Estimates for ideal, clean interfaces

* Ta2AlC(0001) deposited on GaP(110): surrogate r2SCAN+rVV10 (remark: this method failed a lab check: work of separation) work of interfacial separation 3.39 J/m^2
* Pa-3 RuSe2(100) on Fd-3m ZnGa2O4(100): surrogate r2SCAN+rVV10 work of interfacial separation 1.66 J/m^2